According to ML-DFT (r2SCAN), Ni2Rh6Ru in C2/m, no. 12 has a formation energy per atom of 0.05 eV atom⁻¹.
According to ML-DFT (r2SCAN), Ac3W12ThS16 in Fm-3, no. 202 has a formation energy per atom of -1.09 eV atom⁻¹.
According to ML-r2SCAN+rVV10, Ba8Pd3Pt in R-3m, no. 166 has a formation energy per atom of -0.48 eV atom⁻¹.
According to ML-DFT (r2SCAN), VRh8Pt2 in P-1 has a formation energy per atom of -0.16 eV atom⁻¹.
At the ML-DFT (r2SCAN) level, ZnBeGe2N4 in Pc, no. 7 shows a formation energy per atom of -0.53 eV atom⁻¹.
At the ML-r2SCANh level, Tl2RhCO2F6 in P-1 shows a formation energy per atom of -1.80 eV atom⁻¹.
According to ML-DFT (r2SCAN), Zr6TaTe2 in P-62m, no. 189 has a formation energy per atom of -0.43 eV atom⁻¹.
According to ML-DFT (r2SCAN), LiHF2 in I4/mcm has a formation energy per atom of -2.46 eV atom⁻¹.
According to ML-DFT (r2SCAN), SrCuPH in P4/nmm, no. 129 has a formation energy per atom of -0.67 eV atom⁻¹.
According to ML-DFT (r2SCAN), Ti2In3Al4 in P-1, no. 2 has a formation energy per atom of -0.22 eV atom⁻¹.
At the ML-DFT (r2SCAN) level, ZnY3N in Cmcm, no. 63 shows a formation energy per atom of -0.88 eV atom⁻¹.
According to ML-r2SCAN+rVV10, Cu2CoSn3S8 in R-3m, no. 166 has a formation energy per atom of -0.48 eV atom⁻¹.